Surrogate-model predictions

tetragonal Sn(100) on an orthorhombic CrB(010) substrate by estimated r2SCAN+rVV10 -> interfacial work of separation 3.21 J/m²
Cc Cu2GeS3(010) on R-3m RbSmO2(0001) by estimated r2SCAN+rVV10 -> interfacial work of separation 0.46 J/m²
tetragonal FePt(100) on a cubic TaC(100) substrate by estimated r2SCAN+rVV10 -> interfacial work of separation 3.26 J/m²
NaCl-type ThSe(100) on a fcc Cu(110) substrate by estimated r2SCAN+rVV10 -> interfacial work of separation 1.86 J/m²
α-Ta(110) on a cubic BaS(100) substrate by estimated r2SCAN+rVV10 (remark: this method failed a lab check: work of separation) -> interfacial work of separation 1.3 J/m²
orthorhombic Ca3SiO(110) on a trigonal Pr2O3(0001) substrate by estimated r2SCAN+rVV10 -> interfacial work of separation 0.96 J/m²
Imm2 Cu2SnTe3(101) on C2/m In2Ge2O7(010) by estimated r2SCAN+rVV10 (remark: this method failed a lab check: work of separation) -> interfacial work of separation 1.02 J/m²
hexagonal Mg(10-11) on a monoclinic BiScO3(010) substrate by estimated r2SCAN+rVV10 (remark: this method failed a lab check: work of separation) -> interfacial work of separation 2.22 J/m²